Properties predicted by machine learning

| compound | symmetry | functional | electrical resistivity at 300 K [micro-ohm cm] |
|---|---|---|---|
| CaGaSn | P63/mmc | ML-DFT-r2SCAN | 52 |
| Cu3SiSe4 | I-42m | ML-DFT-r2SCAN | 45.7 |
| Pr5UN6 | C2/m, monoclinic | ML-DFT-r2SCAN | 39.8 |
| Ir2Zn3Sn5 | P-3m1, trigonal | ML-DFT-r2SCAN | 29.5 |
| FrRh9CuSiAs2 | Amm2, orthorhombic | ML-DFT-r2SCAN | 45.5 |
| Zr4N5 | I4/m | ML-DFT-r2SCAN | 63 |
| Cd2BGe | R3m, rhombohedral | ML-DFT-PBEsol | 10.8 |
| ScZrSb2 | R-3m | ML-DFT-r2SCAN | 28.7 |
| palladium monotelluride (PdTe) | P63/mmc, hexagonal | ML-DFT-r2SCAN | 28.2 |
| In4GaPb5 | C2/m | ML-DFT-r2SCAN | 44.2 |
| Rh2MgSn | Fm-3m, cubic | ML-DFT-r2SCAN | 6.8 |
| Ir2SiO7 | C2/c, monoclinic | ML-DFT-r2SCAN | 45.3 |
| ZrIn2 | Fd-3m, cubic | ML-DFT-PBEsol | 40.0 |
| HfGe | Pnma, orthorhombic | ML-DFT-r2SCAN | 27.9 |
| Zr4IrAg | P4/mmm, tetragonal | ML-DFT-r2SCAN | 30.2 |
| PtTeIBr | P21/m, monoclinic | ML-DFT-r2SCAN | 76 |
| CaCu9Au4 | I4/mcm, tetragonal | ML-DFT-r2SCAN | 8.2 |
| YMg11Au | C2/m | ML-DFT-r2SCAN | 13.6 |
| La3Co4Sn4 | C2/m | ML-DFT-r2SCAN | 149 |
| TiFeP2Ir7 | P-3m1, trigonal | ML-PBEsol + spin-orbit coupling | 49 |
| Na3EuNiSb4 | I-42m, tetragonal | ML-DFT-PBEsol | 75 |
| YTa2Fe3 | I-43m, cubic | ML-DFT-r2SCAN | 52 |
| TlGeAs | P-3m1, trigonal | ML-DFT-r2SCAN | 70 |
| AgMgAl | P3m1, trigonal | ML-DFT-r2SCAN | 7.7 |
| LiCoIn2 | Fm-3m, cubic | ML-DFT-r2SCAN | 15.5 |
| Pr5Th3N8 | R-3m | ML-DFT-r2SCAN | 21.7 |
| Y3Ni7Ge4 | C2/m, monoclinic | ML-DFT-PBEsol | 60 |
| YRh2Ga2 | I4/mmm, tetragonal | ML-DFT-r2SCAN | 19.3 |
| Ba5Hg2C | Pm-3m | ML-DFT-r2SCAN | 148 |
| Sc4SbN3 | P63/mmc, hexagonal | ML-DFT-r2SCAN | 23.1 |
| Nb2VC2 | C2/m, monoclinic | ML-DFT-r2SCAN | 26.5 |
| YCeN2 | P4/mmm, tetragonal | ML-DFT-PBEsol | 25.0 |